the Ni(100)/ML PtTe2 contact was studied in ML-r²SCAN+rVV10, where its W_ad (unrelaxed) equals 1.89 J/m^2. Within ML-r²SCAN+rVV10, monolayer α-In2Se3 (octahedral In down) on NiAl(110) is found to have a W_ad (unrelaxed) of 2.31 J/m^2. Within ML-r²SCAN+rVV10, the Al(100)/ML GeS contact is found to have a W_ad (unrelaxed) of 0.58 J/m^2. the Au(111)/ML SnSe2 contact was studied in ML-r²SCAN+rVV10, where its W_ad (unrelaxed) equals 0.79 J/m^2. Within ML-r²SCAN+rVV10, the Ti2CCl2/ML SnO contact is found to have a W_ad (unrelaxed) of 0.19 J/m^2. Within ML-r²SCAN+rVV10, the Ca2N/ML BiOBr contact is found to have a W_ad (unrelaxed) of 1.56 J/m^2. the Sn(100)/ML arsenene contact was studied in ML-r²SCAN+rVV10, where its W_ad (unrelaxed) equals 0.40 J/m^2. Within ML-r²SCAN+rVV10, the TiSe2/ML BiOI contact is found to have a W_ad (unrelaxed) of 0.24 J/m^2. Within ML-r²SCAN+rVV10, monolayer GaS on Os(10-10) is found to have a W_ad (unrelaxed) of 1.32 J/m^2. monolayer ZrNCl on Co(10-10) was studied in ML-r²SCAN+rVV10, where its W_ad (unrelaxed) equals 0.44 J/m^2. Within ML-r²SCAN+rVV10, the Zn(10-10)/ML PdS2 contact is found to have a W_ad (unrelaxed) of 0.44 J/m^2. the NbS2/ML TiS3 contact was studied in ML-r²SCAN+rVV10, where its W_ad (unrelaxed) equals 0.31 J/m^2. Within ML-r²SCAN+rVV10, the Tl(0001)/ML ZrSe2 contact is found to have a W_ad (unrelaxed) of 0.62 J/m^2. the Cd(0001)/ML Bi2Se3 contact was studied in ML-r²SCAN+rVV10, where its W_ad (unrelaxed) equals 0.49 J/m^2. the PdBi2/ML α-In2Se3 (tetrahedral In down) contact was studied in ML-r²SCAN+rVV10, where its W_ad (unrelaxed) equals 0.32 J/m^2. Within ML-r²SCAN+rVV10, monolayer Bi2Se3 on Y(0001) is found to have a W_ad (unrelaxed) of 5.33 J/m^2.